ML-r²SCAN+rVV10 with HSE06 band edges gives Fd-3m LaRu2(110) on Fd-3m C(110), fit 2 (remark: this method failed a lab check) an electron barrier of 4.26 eV.
ML-r²SCAN+rVV10 with HSE06 band edges predicts that the Pt(110)/Lu2Si2O7(010) interface, coincidence cell 2 (remark: this method failed a lab check) has an electron barrier of 3.59 eV.
ML-r²SCAN+rVV10 with HSE06 band edges predicts that Pm-3m YAg(100) on I41/a SrMoO4(001) (remark: this method failed a lab check) has an electron barrier of 0.45 eV.
ML-r²SCAN+rVV10 with HSE06 band edges predicts that the MgPd(100)/MgO(100) interface (remark: this method failed a lab check) has an electron barrier of 3.39 eV.
ML-r²SCAN+rVV10 with HSE06 band edges predicts that the 1T'-MoTe2(001)/Na4OI2(001) interface (remark: this method failed a lab check) has an electron barrier of 2.81 eV.
ML-r²SCAN+rVV10 with HSE06 band edges gives the Y3Ge5(010)/LiBr(100) interface (remark: this method failed a lab check) an electron barrier of 2.40 eV.
ML-r²SCAN+rVV10 with HSE06 band edges predicts that the HfRu(110)/NdPO4(010) interface (remark: this method failed a lab check; 4f levels left out) has an electron barrier of 2.65 eV.
ML-r²SCAN+rVV10 with HSE06 band edges gives the LaRh(010)/CdTe(110) interface (remark: this method failed a lab check) an electron barrier of 0.18 eV.